Surrogate-model predictions for materials that may not exist (not simulated directly).

orthorhombic SrSiB$_2$O$_6$ (Ama2) by ML-DFT (r2SCAN) → r2SCAN gap without the coupling 6.35 eV
hexagonal Y$_5$LaCu$_4$ (P6$_3$/mcm) by ML-DFT (r2SCAN) → spin polarisation of current -6 %